Task: estimate the ML-r2SCAN+rVV10 result for the lead (111)/lanthanum oxide (0001) (A-type sesquioxide type) interface (remark: this method failed a lab check).
Answer: interfacial cleavage energy 0.5 J/m^2

Task: estimate the ML-r2SCAN+rVV10 result for K(110) on TaN-ended TaN(10−11) (tungsten carbide structure) (remark: this method failed a lab check).
Answer: interfacial cleavage energy 0.9 J/m^2

Q: What does ML-r2SCAN+rVV10 give for the osmium (0001)/silicon carbide (10−10) (4H structure) interface (remark: this method failed a lab check)?
A: The interfacial cleavage energy is 3.6 J/m^2.

Q: What does ML-r2SCAN+rVV10 give for the iridium (001)/palladium silicide (10−11) (Fe2P type) interface (remark: this method failed a lab check)?
A: The interfacial cleavage energy is 3.9 J/m^2.

Q: What does ML-r2SCAN+rVV10 give for Pt(111) on ScB2(10−11) (aluminium diboride structure) (remark: this method failed a lab check)?
A: The interfacial cleavage energy is 4.4 J/m^2.

Task: estimate the ML-r2SCAN+rVV10 result for the gold (001)/Ca-terminated calcium stannate (010) (orthorhombic perovskite type) interface (remark: this method failed a lab check).
Answer: interfacial cleavage energy 0.9 J/m^2

Task: estimate the ML-r2SCAN+rVV10 result for the antimony (0001)/ZrO2-terminated barium zirconate (001) (cubic perovskite type) interface (remark: this method failed a lab check).
Answer: interfacial cleavage energy 0.4 J/m^2

Task: estimate the ML-r2SCAN+rVV10 result for Mo(110) on Nb-ended NbB2(0001) (aluminium diboride structure) (remark: this method failed a lab check).
Answer: interfacial cleavage energy 5.6 J/m^2

Q: What does ML-r2SCAN+rVV10 give for Ag(111) on CaTiO3(100) (orthorhombic perovskite structure) (remark: this method failed a lab check)?
A: The interfacial cleavage energy is 0.7 J/m^2.

Task: estimate the ML-r2SCAN+rVV10 result for the potassium (110)/lithium chloride (110) (rock salt type) interface (remark: this method failed a lab check).
Answer: interfacial cleavage energy 0.2 J/m^2

Q: What does ML-r2SCAN+rVV10 give for Ir(001) on MgF2(110) (rutile structure) (remark: this method failed a lab check)?
A: The interfacial cleavage energy is 0.7 J/m^2.

Task: estimate the ML-r2SCAN+rVV10 result for the lead (111)/zinc fluoride (110) (rutile type) interface (remark: this method failed a lab check).
Answer: interfacial cleavage energy 0.4 J/m^2

Q: What does ML-r2SCAN+rVV10 give for Al(001) on Mo2C(110) (ζ-Fe2N structure) (remark: this method failed a lab check)?
A: The interfacial cleavage energy is 3.8 J/m^2.

Q: What does ML-r2SCAN+rVV10 give for the rhodium (111)/Ti-terminated Ti₂AlN (0001) (211 MAX type) interface (remark: this method failed a lab check)?
A: The interfacial cleavage energy is 6.4 J/m^2.

Task: estimate the ML-r2SCAN+rVV10 result for Cu3Au(111) on Ta-ended Ta2B(001) (CuAl2 structure) (remark: this method failed a lab check).
Answer: interfacial cleavage energy 4.1 J/m^2

Q: What does ML-r2SCAN+rVV10 give for Au(111) on WSi2(110) (molybdenum disilicide structure) (remark: this method failed a lab check)?
A: The interfacial cleavage energy is 2.5 J/m^2.

Q: What does ML-r2SCAN+rVV10 give for the bismuth (0001)/lanthanum hexaboride (111) (calcium hexaboride type) interface (remark: this method failed a lab check)?
A: The interfacial cleavage energy is 0.5 J/m^2.

Task: estimate the ML-r2SCAN+rVV10 result for the tungsten (110)/silicon carbide (110) (zinc blende structure) interface (remark: this method failed a lab check).
Answer: interfacial cleavage energy 4.2 J/m^2

Q: What does ML-r2SCAN+rVV10 give for the potassium (110)/TiO2-terminated strontium titanate (001) (cubic perovskite type) interface (remark: this method failed a lab check)?
A: The interfacial cleavage energy is 1.1 J/m^2.

Task: estimate the ML-r2SCAN+rVV10 result for the nickel (001)/tantalum hemicarbide (0001) (anti-CdI2 type) interface (remark: this method failed a lab check).
Answer: interfacial cleavage energy 5.8 J/m^2

Task: estimate the ML-r2SCAN+rVV10 result for Pt3Sn(111) on Nb2O5(111) (B-type pentoxide structure) (remark: this method failed a lab check).
Answer: interfacial cleavage energy 0.9 J/m^2

Task: estimate the ML-r2SCAN+rVV10 result for AgMg(110) on NaF(110) (rock salt structure) (remark: this method failed a lab check).
Answer: interfacial cleavage energy 0.7 J/m^2

Q: What does ML-r2SCAN+rVV10 give for the bismuth (0001)/B-terminated titanium diboride (0001) (aluminium diboride type) interface (remark: this method failed a lab check)?
A: The interfacial cleavage energy is 1.5 J/m^2.

Q: What does ML-r2SCAN+rVV10 give for the cadmium (0001)/tungsten monoboride (112) (α-MoB type) interface (remark: this method failed a lab check)?
A: The interfacial cleavage energy is 1.7 J/m^2.

Q: What does ML-r2SCAN+rVV10 give for the barium (110)/lead fluoride (111) (fluorite type) interface (remark: this method failed a lab check)?
A: The interfacial cleavage energy is 1.4 J/m^2.

Q: What does ML-r2SCAN+rVV10 give for the iron (110)/carbon (111) (diamond structure) interface (remark: this method failed a lab check)?
A: The interfacial cleavage energy is 2.5 J/m^2.

Q: What does ML-r2SCAN+rVV10 give for the bismuth (0001)/zirconia (001) (tetragonal zirconia structure) interface (remark: this method failed a lab check)?
A: The interfacial cleavage energy is 0.4 J/m^2.

Q: What does ML-r2SCAN+rVV10 give for the titanium (0001)/beryllium oxide (10−10) (wurtzite type) interface (remark: this method failed a lab check)?
A: The interfacial cleavage energy is 1.4 J/m^2.

Q: What does ML-r2SCAN+rVV10 give for CuAu(101) on ThO2(110) (fluorite structure) (remark: this method failed a lab check)?
A: The interfacial cleavage energy is 0.9 J/m^2.

Task: estimate the ML-r2SCAN+rVV10 result for the barium (110)/yttrium orthosilicate (001) (X2 oxyorthosilicate type) interface (remark: this method failed a lab check).
Answer: interfacial cleavage energy 1.0 J/m^2

Q: What does ML-r2SCAN+rVV10 give for the beryllium (0001)/titanium carbide (001) (rock salt type) interface (remark: this method failed a lab check)?
A: The interfacial cleavage energy is 2.3 J/m^2.

Task: estimate the ML-r2SCAN+rVV10 result for Sb(0001) on IrSi(010) (MnP structure) (remark: this method failed a lab check).
Answer: interfacial cleavage energy 1.4 J/m^2